Machine-learned estimates follow: all values approximate what the named method would give, and none is a calculation or measurement. Some random noise has been added.

The entry for a layer of AgMg(110) on a substrate of Si-ended Ti3SiC2(0001) (312 MAX structure) with 1 ML of H sandwiched between them (remark: not checked against measurements) records the ML-estimated r2SCAN relaxed separation energy per unit area as 0.5 J/m².
Within ML-estimated HSE06, the incremental binding energy (separate cluster and interstitial minus the combined complex, all neutral) for a dopant-vacancy complex of composition N3V in silicon after capturing the W_i defect comes to -0.1 eV.
Q: What is the ML-estimated r2SCAN energy of segregation (dopant at the optimal interface site minus dopant in the semiconductor) for the Mg-on-Si substitution in the interfacial region of amorphous TaYO4/Si(001) (remark: an idealized interface; a learned potential made the glass)? A: about -2.1 eV.
For Zn on the Si sublattice at the Ti5Sn3/Si(001) interface (remark: an idealized interface), the interface segregation energy (lowest-energy interface site minus semiconductor bulk site) expected from ML-estimated r2SCAN is -1.8 eV.
The ML-estimated r2SCAN functional places the work of separation (relaxed separated slabs minus the joined interface, per unit area, with the impurity on its preferred side) for Au(001) on IrO2(100) (rutile structure) with Cl at a coverage of 0.90 ML trapped beneath the film (remark: not checked against measurements) at 1.14 J/m².
The ML-estimated HSE06 functional places the binding energy for Hf at a site normally held by Si immediately neighbouring an extra Na atom between lattice sites in SiGe (remark: all defects neutral) at 1.50 eV.
The work of separation (relaxed separated slabs minus the joined interface, per unit area, with the impurity on its preferred side) obtained with ML-estimated r2SCAN for the Nb(110)/MgO(001) (rock salt structure) interface with B at a coverage of 0.56 ML (remark: not checked against measurements) is 0.57 J/m².
With the ML-estimated HSE06 functional, the pairwise binding energy for the Cu-on-Ge substitution as a nearest neighbour of an extra Fe atom between lattice sites in germanium (remark: all defects neutral) works out to 1.3 eV.
In ML-estimated HSE06, the binding energy associated with the Co_Be substitutional defect in the first coordination shell of the Se_O substitutional defect in BeO (P63mc) (remark: all defects neutral) is 1.4 eV.
The predicted total vacancy-dopant binding energy for the NAs2V cluster in Si (remark: all defects neutral), using ML-estimated HSE06, is 6.0 eV.
The entry for the interface between Ir(111) and Ti-ended 211 MAX-type Ti2AlN(0001) containing 13.1 S atoms per square nanometre (remark: not checked against measurements) records the ML-estimated r2SCAN relaxed separation energy per unit area as 0.8 J/m².
Using ML-estimated HSE06, we find that the pair binding strength (energy by which the neutral pair lies below its separate neutral constituents) for silicon with one Co atom in an interstitial position sitting right next to an extra Li atom between lattice sites is 0.9 eV.
If you need the pair stabilization energy (energy saved by combining two neutral defects into a neutral complex) for F at an interstitial site and Li substituting for Be side by side in wurtzite BeO, ML-estimated HSE06 gives 3.5 eV.
Our ML-estimated HSE06 estimate of the complex binding energy (sum of the two neutral formation energies minus that of the neutral pair) for the nearest-neighbour pair of Bi on the Si sublattice and substitutional Pd on the Ge site in SiGe (F-43m) is 1.6 eV.
Here the pairing energy (isolated neutral defects minus neutral pair, positive if bound) for substitutional Re and a single vacancy in adjacent positions in the silicon lattice is given by ML-estimated HSE06 as 2.6 eV.
What does ML-estimated HSE06 give for the total binding energy (fully separated minus clustered, neutral charge states throughout) of the dopant-decorated vacancy Ga2V in germanium? 1.1 eV.
Using ML-estimated r2SCAN, we find that the dopant segregation energy (best interface site relative to the semiconductor interior, negative if the interface is preferred) for an interstitial Zn atom at the boundary between Si(110) and a film of PtGe2 (CaCl2 type) (remark: an idealized interface) is about -2.2 eV.
